In2GeTe (space group I-42d, No. 122) / ML-HSE06+D3 / estimated band gap Eg 0.51 eV
Ni27OS26 (space group R3m, No. 160) / ML-DFT-HSE06 / estimated band gap Eg 0.04 eV
CsK5Cl6 (space group C2/m) / ML-DFT-HSE06 / estimated band gap Eg 6.51 eV
Fr2KCrF6 (space group Fm-3m) / ML-DFT-HSE06 / estimated band gap Eg 5.90 eV
WAg2CaS4 (space group Pca21, No. 29) / ML-DFT-HSE06 / estimated band gap Eg 1.38 eV
TiAlRb2O3N (space group R3, No. 146) / ML-DD-RSH-CAM with spin-orbit coupling / estimated band gap Eg 6.40 eV
Bi4Ag4CaSrBa2 (space group P3m1, No. 156) / ML-DFT-HSE06 / estimated band gap Eg 0.04 eV
Fr2NbI2Br4 (space group I4/mmm) / ML-G0W0 with spin-orbit coupling / estimated band gap Eg 1.70 eV
Bi2CrSc6 (space group P-62m, No. 189) / ML-DFT-HSE06 / estimated band gap Eg 0.00 eV
SrPdNpSe3 (space group P21/m) / ML-DFT-HSE06 / estimated band gap Eg 0.00 eV
CsTlMo2O8 (space group P-3m1) / ML-DFT-HSE06 / estimated band gap Eg 4.86 eV
FeNaOS (space group P4/nmm) / ML-DD-RSH-CAM with spin-orbit coupling / estimated band gap Eg 3.31 eV
Ba2Ge15SeO23 (space group C2/m, No. 12) / ML-DFT-HSE06 / estimated band gap Eg 3.39 eV
K6InS4Cl (space group Cc) / ML-HSE06+D3 / estimated band gap Eg 3.52 eV
NpCs2Te3 (space group Cmcm, No. 63) / ML-GW (G0W0 from r²SCAN) / estimated band gap Eg 1.28 eV
ZnMnSiS5 (space group P-1) / ML-DFT-HSE06 / estimated band gap Eg 0.83 eV